an IrSi3/a-HfO2 gate stack was studied in ML-r²SCAN (remark: a learned potential made the glass), where its unrelaxed work of separation equals 2.16 J/m².
AlMg on amorphous Al2O3 was studied in ML-r²SCAN (remark: a learned potential made the glass; this method failed a lab check), where its effective work function equals 3.46 eV.